# Machine-learning estimates for known or invented materials (not first-principles results)

At the ML-r²SCAN+rVV10 with HSE06 band edges level, the rhombohedral ZrCl<sub>2</sub>(0001)/Al<sub>6</sub>WO<sub>12</sub>(0001) (R-3) heterojunction shows a VBM of the film relative to the substrate of 3.76 eV.
At the ML-DFT-r2SCAN level, ScRuPtGa [F-43m] shows a bulk modulus B<sub>0</sub> of 190 GPa.
At the ML-r²SCAN+rVV10 level, amorphous Si90La10 oxynitride with 46% N (remark: a learned potential made the glass) shows a density of 3.18 g/cc.
According to ML-DFT-r2SCAN, Nb<sub>3</sub>Zr on a-HfO<sub>2</sub>, with 2 O/nm² at the interface (remark: a learned potential made the glass; this method failed a lab check) has an effective metal work function of 3.72 eV.
At the ML-DFT-r2SCAN level, La<sub>3</sub>Mn<sub>24</sub>Sn<sub>15</sub>Sb<sub>4</sub>Au<sub>4</sub> [Immm] shows a plasma frequency of 2.06 eV.
According to ML-r²SCAN+rVV10, a-Zn<sub>0.57</sub>Ta<sub>0.43</sub>O<sub>1.65</sub> (remark: a learned potential made the glass) has an energy of formation ΔE<sub>f</sub> of -2.42 eV/atom.
At the ML-r²SCAN with HSE06 band edges level, a Mn-site vacancy (VMn) in Mn<sub>12</sub>As<sub>3</sub>PTe<sub>6</sub> [Cm] (remark: further charges may be stable) shows a transition level ε(1+/0) measured from the VBM of 0.17 eV.
At the ML-r²SCAN+U level, Mn2Cr3FeRhO12 [P3] shows a m<sub>h</sub>* of 5.3 m_0.
At the ML-DFT-r2SCAN level, Sc<sub>2</sub>MoAg [P4/mmm] shows an E<sub>f</sub> of -0.06 eV/atom.
At the ML-DFT-r2SCAN level, UNbZn<sub>2</sub>In<sub>18</sub>Bi<sub>6</sub> [P31m] shows a room-temperature resistivity of 92 micro-ohm cm.
According to ML-DFT-r2SCAN, Al<sub>2</sub>GaSi<sub>2</sub>C<sub>3</sub>N<sub>9</sub> [P-1] has an ion-clamped dielectric constant (r²SCAN) of 3.82.
At the ML-DFT-r2SCAN level, Sr4Cr2GeRu3O11 [P-4m2] shows an estimated band gap of 0.00 eV.